| Formula | Method | Remark | Result |
|---|---|---|---|
| interface of Ga0.25In0.75As with AlSb0.75As0.25, strained to GaAs0.8125P0.1875 (001) | ML-HSE06+SOC | this method failed a lab check | conduction band offset ΔEc (positive if lower in In0.75Ga0.25As) 0.44 eV |
| interface of Ga0.0625Al0.9375P with GaAs, strained to GaP (110) | ML-HSE06+SOC | this method failed a lab check | conduction band offset ΔEc (positive if lower in Al0.9375Ga0.0625P) 0.34 eV |